Estimates from a network trained on simulations:

ThTe (100)/BaMg2Bi2 (0001) by ML-r²SCAN+rVV10 with HSE06 band edges (remark: this method failed a lab check) -> n-SBH 0.13 eV
CsTeSe3 (P2_1/c) by ML-DFT (r2SCAN) -> high-frequency relative permittivity 8.5
changchengite (IrBiS) by ML-r²SCAN, without spin-orbit coupling, averaged at 300 K, over all directions -> average effective mass of holes 0.43 m_e
Cs2NiF4 (I4/mmm) by ML-r²SCAN+U -> estimated energy gap 5.01 eV
Ba2Bi2ZrF12 (P-1) by ML-hybrid DFT (HSE06) -> high-frequency relative permittivity 3.02
Pb0.5Ba0.5TiO3/SrSnO3, strained to NaSbO3 (001) by an ML model of a dielectric-dependent hybrid + SOC (remark: this method failed a lab check) -> ΔE_v (Ba0.5Pb0.5TiO3 relative to SrSnO3) 1.89 eV
BaMgF4 (010) on top of La2O2Te (101) by ML-r²SCAN+rVV10 with HSE06 band edges -> ΔE_v (BaMgF4 relative to La2O2Te) -6.23 eV
Ca4TaGaNi2 (10-10) surface (P-6) by ML-DFT (r2SCAN) -> work function 2.60 eV